Machine-learning estimates, not calculations

Calculations on CuAlSe2(110) on top of Zn2V2O7(021) with ML-estimated r²SCAN+rVV10 yield a work of separation (WoS) of 0.92 J/m^2.
Calculations on GdSb(100) on top of Al(100) with ML-estimated r²SCAN+rVV10 yield a work of separation (WoS) of 1.37 J/m^2.